Approximate values: calculated results with some random noise added.

The approximate DFT-r2SCAN data give the top of the highest hop in which the guest moves for Zn migration by the vacancy mechanism in TiSi2 (Fddd, C54, on Ti's site, paired with a vacancy of Ti) as about 2.49 eV.
The approximate DFT-r2SCAN prediction for the transition level above valence band (+1/0) of a defect pair of a tin-on-indium substitution and fluorine in an interstitial position (Sn_{In}–Fᵢ) in indium gallium zinc oxide (P2/m, an ordered alloy) (remark: Sn_In–F_i(+1) is lower with its parts further apart; the host may rearrange around Sn_In–F_i(+1); Sn_In–F_i(0) is lower with its parts further apart; Sn_In–F_i can rearrange into a lower defect) is about -0.08 eV.
The metastable transition level below conduction band (0/-1) that approximate DFT-HSE06 assigns to a defect pair of an aluminum-on-hafnium substitution and an aluminum-on-hafnium substitution (Al_{Hf}–Al_{Hf}) in monoclinic hafnium dioxide is about 3.21 eV.
Evaluating the migration barrier (in all three dimensions) for Clᵢ migration in fluorite-type calcium difluoride (q=-1) (remark: In r2SCAN a form with the displaced host atom further from the guest, or the host further rearranged, lies up to 0.5 eV below the lowest compact form; The lowest form's or the saddle's largest moves, in the smaller cell and then in HSE06, add up to over 0.8 Å, so HSE06's value is less sure) with approximate DFT-r2SCAN gives about 0.54 eV.
The binding energy (positive if they attract) (between neutral defects) that approximate DFT-HSE06 assigns to a defect pair of a nitrogen-on-selenium substitution and a nitrogen-on-selenium substitution (N_{Se}–N_{Se}) in sphalerite zinc(II) selenide is about -0.3 eV.
The approximate DFT-r2SCAN prediction for the segregation energy (from the interior of Si0.5Ge0.5) of Tl_Ge or Tl_Si at the Si₀.₅Ge₀.₅/Si(001) interface (0.84×10¹⁴ per cm²) (remark: the alloy is an ordered stand-in) is about 0.06 eV.
The approximate DFT-r2SCAN prediction for the migration barrier (in all three dimensions) of niobium-vacancy-assisted migration of niobium-site gallium in bcc niobium metal is about 0.5 eV.
Here the binding energy (positive if they attract) (v_O(+2) + v_O(+2) → v_O–v_O(+4)) for an oxygen divacancy (V_{O}–V_{O}) in anatase titania (I4₁/amd) is given by approximate DFT-r2SCAN as -0.15 eV.
The approximate r²SCAN+rVV10 result for the work of separation of tetragonal ZrSiS(001)/tetragonal IrO₂(110) is 0.7 J/m².
With approximate r²SCAN+rVV10 with HSE06 band edges, the electron barrier for tetragonal Ta₃B₂(100)/cubic CdTe(110) (remark: this method failed a lab check: a barrier's change between two metals on one substrate) is 0.3 eV.
